Neural-network predictions for known or invented materials

ML-r2SCAN+SOC predicts that monoclinic Cu$_2$S$_5$Sr$_2$Th (C2/m) has a spin-splitting coefficient α$_{CB}$ of 0.000 eV Å.
ML-r2SCAN+D4 predicts that tetragonal Ba$_2$CoN$_2$ (I4/mmm) has a magnetization M of 0.00 μ_B/atom.
ML-r²SCAN gives hexagonal AsBaGaO (P6$_3$mc) an electron effective mass in the ab plane of 0.10 m_e.
ML-r2SCAN with HSE06 band edges gives H$_{i}$ in orthorhombic AlCuSSe (I2$_1$2$_1$2$_1$) (remark: further charges may be stable) a (0/1−) defect level below the bottom of the conduction band of 1.4 eV.